orthorhombic Mn₂OI₃ [Imma, #74] by ML-r2SCAN+U shifted to the HSE06 gap => optical absorption coefficient for vertical transitions at a wavelength of 589 nm 2.1 per μm
tetragonal Ga₂PtNiCo₂Mn₂ [P4̄m2, #115] by ML-DFT (r2SCAN) => dip position in the reflection spectrum 485 nm
orthorhombic In₈Sr₁₂Na₆K₉ [Amm2, #38] by ML-DFT (r2SCAN) => unscreened Drude ħω_p 1.34 eV
orthorhombic Li₂SiOS₂ [Cmc2₁, #36] by ML-DFT (r2SCAN) => effective mass of the electron polaron 1.06 m0
tetragonal Sc₈Pd₄W [I4/mmm, #139] by ML-DFT (r2SCAN) => interband imaginary permittivity ε″ at 2 eV 17.7
orthorhombic VMnSbO₆ [Pbcn, #60] by ML-r2SCAN+U and HSE06 => electronic dipole polarizability 13.3 Å³ per formula unit
BaSb2As2O7 [R32] by ML-DFT (r2SCAN) => maximum longitudinal piezoelectric strain constant 5.1 pC/N
La3Sc3Al8 [Immm] by ML-DFT (r2SCAN) => average volume per atom 22.9 Å³ per atom
orthorhombic Ru₈Rh₃Ca₃ [Immm, #71] by ML-DFT (r2SCAN) => ρ·λ 11.9 ×10⁻¹⁶ Ω m²
PtGa6Ge2 [P-62m] by ML-DFT (r2SCAN) => smallest principal Drude plasma energy ħω_p 5.51 eV
MoTe₂(0001) (P6₃/mmc) on a Bi₂O₂Se(103) (I4/mmm) substrate by ML-r2SCAN+rVV10 => minimum interfacial distance 3.35 angstrom
TiNiB2 [Pmmn] by ML-DFT (r2SCAN) => magnetization M 0.000 Bohr magnetons per atom